These notes report only estimates from a machine-learned model of what the named methods would give, not calculations or measurements. Some random noise has been added.

Using ML-HSE06, we find that the complex binding energy (sum of the two neutral formation energies minus that of the neutral pair) for an adsorbed Ti atom next to Sn occupying one Mo site in monolayer MoSe2 is 2.9 eV.
[ML-HSE06] The defect-defect binding energy for a single Zn interstitial adjacent to the Zr-on-La substitution in La2O3 (remark: all defects neutral) is 0.71 eV.
The predicted binding energy (cost of moving the two defects far apart, all species neutral) for one Ag atom in place of a host B atom next to a single Sc interstitial in zinc-blende BAs, using ML-HSE06, is about 2.2 eV.
The ML-HSE06 value of the pair binding energy (neutral charge states, negative if unbound) for the first-neighbour pair formed by substitutional Na on the Ga site and Pd on the Ga sublattice in GaN is 0.90 eV.
Here the defect-pair binding energy for the O monovacancy adjacent to the F interstitial in SrTiO3 (I4/mcm) (remark: all defects neutral) is given by ML-HSE06 as about 6.07 eV.
The binding energy (drop in energy from two distant neutral defects to one neutral pair) for the V_O defect next to a single Sr atom replacing Mg in rock-salt MgO, according to ML-HSE06, is 0.40 eV.
ML-HSE06 | a complex of one O atom in place of a host Te atom and the H-on-Te substitution at nearest-neighbour separation in zinc-blende CdTe | complex binding energy (sum of the two neutral formation energies minus that of the neutral pair) | 0.2 eV
ML-HSE06 | C on the Te sublattice paired with Br on the Te sublattice at nearest-neighbour distance in ZnTe (F-43m) (remark: all defects neutral) | binding energy | 1.7 eV
With exchange and correlation described by ML-HSE06, the binding energy (drop in energy from two distant neutral defects to one neutral pair) for the nearest-neighbour pair of In substituting for Hf and an extra Au atom between lattice sites in HfO2 (P21/c) is 1.64 eV.
In ML-HSE06, the defect-defect binding energy associated with one Se atom in place of a host N atom and interstitial Pd side by side in Si3N4 (remark: all defects neutral) is 0.7 eV.
In the ML-HSE06 description of a defect pair in 4H-SiC with As on the C sublattice next to the Re_Si substitutional defect (remark: all defects neutral), the pair binding energy is 3.0 eV.
Question: For bulk 2H-WS2 containing an interstitial Ti atom and Sc at an interstitial site as nearest neighbours, what is the complex binding energy (sum of the two neutral formation energies minus that of the neutral pair) in ML-HSE06? Answer: 0.72 eV.
Going by ML-HSE06, the neutral-state binding energy for GeO2 (P3121) containing substitutional vanadium on the Ge site and the Cl-on-O substitution as nearest neighbours should be 1.22 eV.
Method: ML-HSE06; property: neutral complex binding energy; structure: a complex of a single S interstitial and an extra Au atom between lattice sites at nearest-neighbour separation in C; value: 2.3 eV.
In ML-HSE06, the defect-pair binding energy (all species neutral, positive for attraction) associated with crystalline InGaZnO4, with Ga and Zn ordered in rows containing one Ta atom in place of a host In atom and Te on the O sublattice as nearest neighbours is -0.69 eV.
Evaluating the binding energy (drop in energy from two distant neutral defects to one neutral pair) for 3C-SiC containing Te substituting for C and Pt substituting for Si as nearest neighbours with ML-HSE06 gives 3.26 eV.
